Surrogate-model predictions

Q: What does ML-estimated r²SCAN+rVV10 give for LaSb(100) grown on Pb(111)?
A: The work of separation per unit area is 0.86 J m-2.

Task: estimate the ML-estimated r²SCAN+rVV10 result for I4/mmm NbGa3(001) on P6/mmm LaGa2(0001).
Answer: work of separation per unit area 2.51 J m-2

Task: estimate the ML-estimated r²SCAN+rVV10 result for HfSiS(001) grown on ferroelectric orthorhombic HfO₂(110) (remark: this method failed a lab check: work of separation).
Answer: work of separation per unit area 0.54 J m-2

Q: What does ML-estimated r²SCAN+rVV10 give for Pd(100) grown on Ir₃Ge₇(100)?
A: The work of separation per unit area is 3.72 J m-2.

Q: What does ML-estimated r²SCAN+rVV10 give for P63/mmc TlInS2(0001) on P-3m1 MgBe2N2(0001)?
A: The work of separation per unit area is 0.22 J m-2.

Q: What does ML-estimated r²SCAN+rVV10 give for I4/m Ta4N5(001) on Pm-3m Ni3Si(100)?
A: The work of separation per unit area is 3.49 J m-2.

Task: estimate the ML-estimated r²SCAN+rVV10 result for CdZnTe₂(001) [zincblende (100)] grown on Li₃Sb(110).
Answer: work of separation per unit area 0.81 J m-2

Q: What does ML-estimated r²SCAN+rVV10 give for RuSi(100) grown on MgTa₂O₆(100)?
A: The work of separation per unit area is 0.93 J m-2.